Estimated by a model fitted to DFT

β-Ga2O3, interstitial Cl atom immediately neighbouring the In_Ga substitutional defect by surrogate HSE06 => association energy for In_Ga(0) + Cl_i(-1) → In_Ga–Cl_i(-1) 0.3 eV